Approximate values from a learned model for possibly hypothetical materials.

ML-r2SCAN+rVV10 run on Sr2Sn2N [P2_1/m, #11] finished: mean interband ε2 from 800 to 2500 nm = 5.3